Compound & Space group & Functional & ΔH$_{f}$ [eV atom⁻¹] \\
\hline
rhombohedral Sn$_{15}$Ni$_{42}$Sb$_{2}$As$_{7}$ & R$\bar{3}$m & ML-r2SCAN & -0.17 \\